# Learned estimates of DFT results for materials that may not exist

| Compound | Space group | Theory | Result |
|---|---|---|---|
| KAlP2S7 | C2 | ML-HSEsol | electronic permittivity 4.31 |
| Mg3(AsO4)2 (magnesium arsenate) | C2/c, no. 15 | ML-HSE06 hybrid DFT | electronic permittivity 2.73 |
| SrGeF6 (strontium hexafluorogermanate) | R-3, no. 148 | ML-r2SCAN meta-GGA | electronic permittivity by r2SCAN 1.98 |
| GaInZnTeS3 | P1, no. 1 | ML-HSE06 hybrid DFT | electronic permittivity 6.06 |
| SrI2 (strontium iodide) | P-3m1, no. 164 | ML-HSE06 hybrid DFT | electronic permittivity 3.34 |
| Ba2YAlS5 | Cmc21 | ML-r2SCAN+rVV10 and PBEsol+U | electronic permittivity 5.21 |
| Na2BeO2 (sodium beryllate) | C2/m, no. 12 | ML-HSE06 hybrid DFT | electronic permittivity 2.41 |
| BeB4O8H2 | Cc, no. 9 | ML-r2SCAN meta-GGA | electronic permittivity 2.71 |
| Rb2YF5 (rubidium yttrium fluoride) | Pnma, no. 62 | ML-HSE06 hybrid DFT | electronic permittivity 2.09 |
| PuTi3O8 (plutonium titanium oxide) | Pc, no. 7 | ML-HSE06 hybrid DFT | electronic permittivity 5.51 |
| Sr3Ru2O9 | P-1 | ML-HSE06 hybrid DFT | electronic permittivity 4.45 |
| Ga7NiS12 (gallium nickel sulfide) | Pmmn, no. 59 | ML-r2SCAN meta-GGA | electronic permittivity by r2SCAN 6.64 |
| IrGaTe (iridium gallium telluride) | P2_1/c, no. 14 | ML-r2SCAN meta-GGA | electronic permittivity 19.5 |
| MgSc2S4 (magnesium scandium sulfide) | P2/m, no. 10 | ML-r2SCAN meta-GGA | electronic permittivity 6.37 |
| HgMgS2 (mercury magnesium sulfide) | I-42d, no. 122 | ML-r2SCAN meta-GGA | electronic permittivity by r2SCAN 5.53 |
| Ni2B2P4O13 | Pba2, no. 32 | ML-HSE06 hybrid DFT | electronic permittivity 2.76 |
| K2PdSe2 | Cmc21 | ML-HSE06 hybrid DFT | electronic permittivity 5.54 |
| AgBO2 (silver metaborate) | R3c, no. 161 | ML-r2SCAN meta-GGA | electronic permittivity 3.23 |
| FeOH·H2O | C2/m, no. 12 | ML-HSE06 hybrid DFT | electronic permittivity 2.91 |
| Li5MgZnAs3 (lithium magnesium zinc arsenide) | P3m1, no. 156 | ML-r2SCAN meta-GGA | electronic permittivity by r2SCAN 8.01 |
| MgSb4 (magnesium antimonide) | P4_12_12, no. 92 | ML-r2SCAN meta-GGA | electronic permittivity 15.8 |
| Li2PbIn2S5 (lithium lead indium sulfide) | Cm, no. 8 | ML-r2SCAN meta-GGA | electronic permittivity 6.29 |
| Al8O5(BO4)(BO3)3 | Cm | ML-r2SCAN meta-GGA | electronic permittivity by r2SCAN 2.66 |
| BaAu2O2 (barium gold oxide) | I4_1/amd, no. 141 | ML-HSEsol | electronic permittivity 5.42 |